formula & symmetry & case & theory & remark & result \\
\hline
Pd3PrRb4K2Cs6O8 & No. 58 & at 300 kelvin & ML-DFT-r2SCAN & - & k_L (no isotope scattering) 0.61 W/mK \\
Bi2P2SO8 & P-1 & - & ML-DFT-r2SCAN & - & direction-averaged coefficient of linear thermal expansion (CLTE) at 300 K 11.5 ppm/K \\
Ca-doped Cu at 750 K & - & - & ML-DFT-r2SCAN & - & ΔG_seg at grain boundaries -1.34 eV \\
ordered Ga0.125Al0.875N & No. 8 & N monovacancy & ML-DD-RSH-CAM & further charges may be stable & donor level (0/+) above E_v 4.70 eV \\
Au2PdMn & No. 123 & - & ML-r2SCAN+rVV10 & - & formation energy per atom -0.33 eV atom⁻¹ \\
ordered Ta2MnNi5Mo1.5W0.5 & No. 47 & - & ML-DFT-r2SCAN & - & Drude plasma energy ħΩ_p 3.38 eV \\
PrOBr & No. 129 & - & ML-DFT-HSE06 & 4f levels left out & predicted E_g 5.60 eV \\
Cu6NbVTe8 & P-42m & Cu on Nb's site, in the growth that favours it most & ML-r2SCAN+rVV10 with HSE06 band edges & further charges may be stable & formation energy ΔE_f with the Fermi level at the center of the bandgap 1.02 eV \\